Approximate values: calculated results with some random noise added.

Density functional theory with approximate r²SCAN+rVV10 with HSE06 band edges puts the electron barrier from the lower sheet into the upper for the 2D heterostructure Mg(OH)2/MoTe2 at about 2.49 eV.
Approximate r²SCAN+rVV10 with HSE06 band edges | the 2D heterostructure PtSe2/BiTeI | electron barrier from the lower sheet into the upper | 0.6 eV
Estimated electron barrier from the lower sheet into the upper for the 2D heterostructure GeSe/WS2 (approximate r²SCAN+rVV10 with HSE06 band edges): about 0.94 eV.
For the electron barrier from the lower sheet into the upper for PbI2 on MoSe2, the approximate r²SCAN+rVV10 with HSE06 band edges value is -0.2 eV.
At the approximate r²SCAN+rVV10 with HSE06 band edges level, the electron barrier from the lower sheet into the upper for TeO2 on Bi2Se3 is about 2.4 eV.
For the 2D heterostructure BiBrTe/In2Se3-tet, the electron barrier from the lower sheet into the upper expected from approximate r²SCAN+rVV10 with HSE06 band edges is about -0.5 eV.
